compound	symmetry	system	functional	result
Ca3SeS4	Pm-3m, cubic	(100) surface	ML-r2SCAN meta-GGA	specific surface energy 0.3 J/m²
ordered Mg0.75Zn0.25Te	P-43m, cubic	Te_i diffusion, path: the easiest	ML-r2SCAN+rVV10 on a learned potential's paths	E_mig 0.3 eV